Estimates, from a fitted model

# ML-estimated band-gap energy [eV]; ML-estimated Debye temperature [K]
PrCs<sub>2</sub>KEr<sub>2</sub>Se<sub>6</sub>, 2.9 203
Cs<sub>0.85</sub>Sr<sub>0.15</sub>HgF<sub>3</sub>, 3.8 192
CsEr<sub>2</sub>Cu<sub>3</sub>O<sub>5</sub>, 3.0 286
K<sub>0.8</sub>Fe<sub>1.6</sub>Se<sub>0.6</sub>S<sub>1.4</sub>, 0.67 225
La<sub>1.6</sub>Y<sub>0.4</sub>O<sub>3</sub>, 5.3 375
KBiSe<sub>2</sub>S<sub>6</sub>, 1.7 181
Lu0.1Pr0.9VO4, 3.4 387
Cd<sub>4</sub>GeTe<sub>6</sub>, 1.1 160